These calculated values have been blurred a little, so none is exact.

The approximate DFT (r2SCAN) data give the diffusion activation energy for migration of the Ni_Ru–V_Ru pair in hcp Ru as 4.7 eV.
Turning to migration of the Sn_Ni–V_Ni pair in fcc Ni, the approximate DFT (r2SCAN) diffusion activation energy amounts to 2.89 eV.
Note that the approximate DFT (r2SCAN) diffusion activation energy for migration of the Ni_Ag–V_Ag pair in fcc Ag is about 1.68 eV.
Note that the approximate DFT (r2SCAN) diffusion activation energy for migration of the Mo_W–V_W pair in bcc W is 5.6 eV.
If you need the diffusion activation energy for migration of the Mn_Co–V_Co pair in hcp Co, approximate DFT (r2SCAN) gives 2.58 eV.
Note that the approximate DFT (r2SCAN) diffusion activation energy for migration of the Pd_Rh–V_Rh pair in fcc Rh is 4.0 eV.
Our approximate DFT (r2SCAN) estimate of the diffusion activation energy for migration of the Ta_Rh–V_Rh pair in fcc Rh is about 3.77 eV.
Approximate DFT (r2SCAN) predicts the diffusion activation energy for migration of the Si_W–V_W pair in bcc W to be 5.26 eV.
Within approximate DFT (r2SCAN), the diffusion activation energy for migration of the Cu_Nb–V_Nb pair in bcc Nb comes to about 3.2 eV.
With exchange and correlation described by approximate DFT (r2SCAN), the diffusion activation energy for vacancy-mediated vanadium diffusion on the Al sublattice in fcc Al is about 2.2 eV.
The predicted diffusion activation energy for migration of the Ru_Ni–V_Ni pair in fcc Ni, using approximate DFT (r2SCAN), is about 2.96 eV.
